Estimated by a model fitted to DFT

- carbon (#227), complex formed by palladium at a substitutional site and a carbon vacancy (Pd_{C}–V_{C}): ML-predicted DFT-HSE06 binding energy for (Pd_{C}-V_{C})′′ from Pd_{C}′ + V_{C}′ (energy released on pairing) 8.06 eV
- hexagonal lanthanum sesquioxide, complex formed by sodium replacing lanthanum and the cobalt interstitial (Na_{La}–Coᵢ): ML-estimated DFT-HSE06 binding energy for n-type limit, E_F = E_c (energy released on pairing) 0.23 eV
- monoclinic ZrO2 (P21/c), Mg on Zr's site next to Mo on Zr's site: estimated DFT-HSE06 binding energy for Fermi level at the host's own trapped hole's level (energy released on pairing) -0.27 eV
- zinc-blende GaAs (F-43m), C on As's site next to interstitial H: surrogate DFT-HSE06 binding energy for (C_{As}-Hᵢ)× from C_{As}′ + Hᵢ• (energy released on pairing) 1.36 eV
- alpha-quartz silicon(IV) oxide (#154), complex formed by phosphorus replacing silicon and the sodium interstitial (P_{Si}–Naᵢ): ML-DFT-HSE06 binding energy for (P_{Si}-Naᵢ)′′ from P_{Si}′ + Naᵢ′ (energy released on pairing) 0.53 eV
- β-trisilicon tetranitride (#176), complex formed by indium replacing silicon and a nitrogen monovacancy (In_{Si}–V_{N}): ML-estimated DFT-HSE06 binding energy for p-type limit, E_F = E_v (energy released on pairing) 2.75 eV
- wurtzite gallium mononitride, complex formed by sulfur replacing nitrogen and selenium replacing nitrogen (S_{N}–Se_{N}): estimated DFT-HSE06 binding energy for neutral pair from neutral constituents (energy released on pairing) -0.46 eV
- cubic scandium sesquioxide (#206), complex formed by lanthanum replacing scandium and sulfur replacing oxygen (La_{Sc}–S_{O}): ML-estimated DFT-HSE06 binding energy for (La_{Sc}-S_{O})× from La_{Sc}× + S_{O}× (energy released on pairing) 0.24 eV
- HfO2 (Pca21), Ag on Hf's site next to W on Hf's site: ML-estimated DFT-HSE06 binding energy for (Ag_{Hf}-W_{Hf})′′′ from Ag_{Hf}′′′ + W_{Hf}× (energy released on pairing) 0.19 eV
- 4H-carborundum, complex formed by fluorine replacing carbon and tellurium replacing carbon (F_{C}–Te_{C}): surrogate DFT-HSE06 binding energy for (F_{C}-Te_{C})•• from F_{C}• + Te_{C}• (energy released on pairing) 1.19 eV
- tungstenite (tungsten(IV) sulfide) (#194), complex formed by indium replacing tungsten and nitrogen replacing sulfur (In_{W}–N_{S}): estimated DFT-HSE06 binding energy for (In_{W}-N_{S})′ from In_{W}′ + N_{S}× (energy released on pairing) 0.24 eV
- sphalerite zinc monoselenide, complex formed by phosphorus replacing selenium and sulfur replacing selenium (P_{Se}–S_{Se}): estimated DFT-HSE06 binding energy for (P_{Se}-S_{Se})′ from P_{Se}′ + S_{Se}× (energy released on pairing) 0.11 eV
- alpha-germanium, complex formed by nitrogen at a substitutional site and the fluorine interstitial (N_{Ge}–Fᵢ): surrogate DFT-HSE06 binding energy for neutral pair from neutral constituents (energy released on pairing) 1.43 eV
- BN (F-43m), defect pair of Cu on the B site and F on the N site: ML-predicted DFT-HSE06 binding energy for (Cu_{B}-F_{N})′′ from Cu_{B}′′ + F_{N}× (energy released on pairing) 2.36 eV
- beta-gallium sesquioxide, complex formed by molybdenum replacing gallium and nitrogen replacing oxygen (Mo_{Ga}–N_{O}): ML-predicted DFT-HSE06 binding energy for E_F = E_v + E_g/2 (energy released on pairing) 1.12 eV
- rutile SnO2 (P42/mnm), Sb on Sn's site next to interstitial Mn: surrogate DFT-HSE06 binding energy for neutral pair from neutral constituents (energy released on pairing) 0.07 eV
- wurtzite ZnO (P63mc), interstitial K next to interstitial Mn: ML-DFT-HSE06 binding energy for p-type limit, E_F = E_v (energy released on pairing) -1.29 eV
- zincblende indium monophosphide (#216), complex formed by lithium replacing indium and an indium monovacancy (Li_{In}–V_{In}): estimated DFT-HSE06 binding energy for p-type limit, E_F = E_v (energy released on pairing) 1.41 eV
- cubic diindium trioxide, complex formed by iron replacing indium and an oxygen monovacancy (Fe_{In}–V_{O}): ML-estimated DFT-HSE06 binding energy for n-type limit, E_F = E_c (energy released on pairing) 1.28 eV
- cubic Y2O3 (Ia-3), Be on Y's site next to Si on O's site: surrogate DFT-HSE06 binding energy for neutral pair from neutral constituents (energy released on pairing) 4.13 eV
- sapphire (aluminum(III) oxide), complex formed by titanium replacing aluminum and the beryllium interstitial (Ti_{Al}–Beᵢ): estimated DFT-HSE06 binding energy for (Ti_{Al}-Beᵢ)••• from Ti_{Al}• + Beᵢ•• (energy released on pairing) -0.82 eV
- diamond cubic elemental silicon, complex formed by selenium at a substitutional site and the beryllium interstitial (Se_{Si}–Beᵢ): surrogate DFT-HSE06 binding energy for neutral pair from neutral constituents (energy released on pairing) 0.87 eV
- wurtzite beryllium monoxide, complex formed by boron replacing beryllium and bromine replacing oxygen (B_{Be}–Br_{O}): ML-estimated DFT-HSE06 binding energy for (B_{Be}-Br_{O})′′ from B_{Be}′ + Br_{O}′ (energy released on pairing) 3.41 eV
- wurtzite AlN (P63mc), Cl on N's site next to Ti on Al's site: ML-predicted DFT-HSE06 binding energy for (Cl_{N}-Ti_{Al})× from Cl_{N}× + Ti_{Al}× (energy released on pairing) 1.46 eV